Surrogate-model predictions

## C2/c ZnSiO3(100) on P312 SrGeTeO6(11-20)
estimated r2SCAN+rVV10 results
separation work: 1.3 J/m^2

## R-3c Ga2O3(0001) on P-3m1 CaI2(0001)
estimated r2SCAN+rVV10 results
separation work: 0.3 J/m^2

## P42/mnm MoO2(101) on P6422 TaSi2(0001)
estimated r2SCAN+rVV10 results
separation work: 2.8 J/m^2

## I4mm BaSrTi2O6(100) [perovskite (110)]/R-3m NaLuS2(10-14)
estimated r2SCAN+rVV10 results
separation work: 0.8 J/m^2

## P-62m TaN(11-20)/F-43m ZnTe(100)
estimated r2SCAN+rVV10 results
remark: this method failed a lab check: work of separation
separation work: 0.6 J/m^2

## F-43m ZnS(110) on P21/m HfSe3(10-1)
estimated r2SCAN+rVV10 results
separation work: 0.5 J/m^2

## P4_2/mnm TaO2(100)/Cmmm Nb5B6(010)
estimated r2SCAN+rVV10 results
separation work: 2.6 J/m^2

## P6_322 Ni3N(0001)/P-3m1 CaZn2P2(0001)
estimated r2SCAN+rVV10 results
remark: this method failed a lab check: work of separation
separation work: 2.4 J/m^2